These calculated values have been blurred a little, so none is exact.

The barrier height for electrons going from In0.625Ga0.375As0.75Sb0.25 to In0.25Al0.75Sb for an In0.625Ga0.375As0.75Sb0.25/Al0.75In0.25Sb heterostructure grown on GaSb(001), according to approximate HSE06 + SOC, is about 1.27 eV.
In the approximate hybrid DFT (HSE06) description of a Cl–vacancy defect pair (ClS–VMo) in 2H-MoS2 (#194), the E_bind (neutral defects, positive = bound) is about 2.3 eV.
With the approximate DFT (r2SCAN) functional, the ΔE_seg (deepest site) for the Cu(Ni) alloy at 400 K works out to about 0.0 eV.
The table lists the approximate r²SCAN (VASP, relaxed) n-SBH change for the In dopant occupying Si site 4 in plane 2 of an amorphous Hf0.50Si0.50 contact to Si (2 Hf and 4 Si nearest neighbors, sample 3) as about 0.26 eV.
For monolayer antimonene on Au(100), the unrelaxed work of adhesion at the approximate r²SCAN+rVV10 level of theory is about 0.9 J m-2.
We consider a Sr–Ta defect pair (SrHf–TaHf) in ordered Hf0.5Zr0.5O2 (#7, long-range-ordered alloy) (remark: the host may rearrange around Sr_Hf–Ta_Hf(+2); the host may rearrange around Sr_Hf–Ta_Hf(+1)), for which the approximate hybrid DFT (HSE06) (2+/+) thermodynamic transition level below the conduction band edge is 5.3 eV.
Using approximate hybrid DFT (HSE06), we find that the E_bind (neutral defects, positive = bound) for an Au–Se defect pair (AuSi–SeSi) in diamond cubic Si is 1.6 eV.
The approximate DFT (r2SCAN) prediction for the ΔE_seg (deepest site) of Au in W at 450 K is -2.4 eV.
We report the approximate DFT (r2SCAN) 2D migration barrier in the (0 0 1) plane for Sn migration by the interstitial mechanism in ZnO (P63mc, wurtzite, charge +4) (remark: r2SCAN's barrier changed by +0.32 eV from the smaller supercell to the larger, so it may not be converged in the cell's size; In r2SCAN another form that isn't compact lies up to 0.3 eV below the one that the barrier counts from) as 1.49 eV.
What does approximate hybrid DFT (HSE06) give for the E_bind (Ca_Ga^{0} + F_i^{+} → (Ca_Ga-F_i)^{+}, positive = bound) of a Ca–F defect pair (Ca_Ga–F_i) in wurtzite GaN (remark: Ca_Ga–F_i(+1) can rearrange into a lower defect; Ca_Ga–F_i can rearrange into a lower defect; F_i can rearrange into a lower defect)? about 0.44 eV.
Density functional theory with approximate hybrid DFT (HSE06) puts the impurity transfer energy from bulk GaAs to bulk Al0.5Ga0.5As for Bi_As at the Al0.5Ga0.5As/GaAs(001) interface (1.56×10¹⁴ atoms/cm²) at 0.22 eV.
Note on a cubic silver (111) contact to rhombohedral alumina (01-12) (remark: this method failed a lab check: a barrier's change between two metals on one substrate): Schottky barrier Φn with approximate r²SCAN+rVV10 with HSE06 band edges is about 4.11 eV.
For the n-SBH change for the phosphorus impurity occupying silicon site 1 in plane 5, surrounded by 4 Si, at an amorphous Ti0.50Si0.50 contact on silicon (sample 17), the approximate r²SCAN (VASP, unrelaxed, k points: 10) value is about -0.7 eV.
The n-SBH change obtained with approximate r²SCAN (VASP, relaxed, force limit: 0.045) for an atom of phosphorus inserted among 1 Ni and 6 Si neighbours in a void of the amorphous Ni0.50Si0.50 contact film on Si (sample no. 3, site no. 2) is about -0.4 eV.
